Machine-learning estimates, not calculations

[ML-estimated HSE06] tetragonal SrTiO3, Li replacing a Sr atom paired with a F_i interstitial (remark: shallow levels aren't counted): transition level for -1/-2 relative to the VBM = 0.9 eV
[estimated HSE06] hafnon, HfSiO4, Na on the Si site beside substitutional N on the O sublattice (remark: shallow levels aren't counted): ε(-3/-4) − E_V = 4.75 eV
[ML-HSE06] monoclinic HfO2, complex of an extra, interstitial carbon atom and a nickel interstitial (remark: shallow levels aren't counted): (0/-1) level measured from the valence band maximum = 3.57 eV
[ML-predicted HSE06] monoclinic ZrO2 [P21/c], P_O-Ti_Zr complex (remark: shallow levels aren't counted): ε(+3/-1) above the valence band maximum = 2.68 eV
[ML-predicted HSE06] quartz-type GeO2, nearest-neighbour pair of the Sc_Ge substitutional defect and a single Cu atom replacing Ge (remark: shallow levels aren't counted): ε(+1/0) referenced to the valence band edge = 0.98 eV
[ML-HSE06] zinc-blende BAs, Mo on B's site next to a vacancy of As (remark: shallow levels aren't counted): +1/0 thermodynamic level (from VBM) = 0.92 eV
[ML-predicted HSE06] BN [F-43m], Ni at an interstitial site and the Na_i defect on neighbouring sites (remark: shallow levels aren't counted): ε(+2/+1) − E_V = 2.26 eV
[surrogate HSE06] wurtzite BeO [P63mc], Si atom occupying an O site next to a H atom at an interstitial site (remark: shallow levels aren't counted): ε(-1/-3) referenced to the valence band edge = 8.11 eV
[ML-estimated HSE06] rutile TiO2 [P42/mnm], P at a site normally held by Ti and Ga at a site normally held by Ti side by side (remark: shallow levels aren't counted): 0/-2 charge-state transition energy above the VBM = 3.1 eV
[ML-predicted HSE06] zinc-blende InP [F-43m], complex of substitutional silver on the indium sublattice and a calcium atom occupying an indium site (remark: shallow levels aren't counted): -1/-2 level relative to the VBM = 0.53 eV
[ML-estimated HSE06] CaF2 [Fm-3m], Si_Ca-V_Ca pair (remark: shallow levels aren't counted): transition level above valence band (+1/0) = 1.26 eV
[ML-HSE06] 4H-SiC, Ti on Si's site next to interstitial K (remark: shallow levels aren't counted): transition level above valence band (+1/0) = 2.45 eV